Crystal  Symmetry  System  Method  Surface energy [J/m²]
manganese palladium arsenide MnPd7As2  I4/mmm  (100) slab  ML-r²SCAN  1.26
intermetallic Y4RhCd  F-43m  (110) slab  ML-r²SCAN  1.16
CsRh(SeO4)2  P-3  (0001) slab  ML-r²SCAN  0.21
Na3ON  R-3  (11-23) slab  ML-r²SCAN  0.29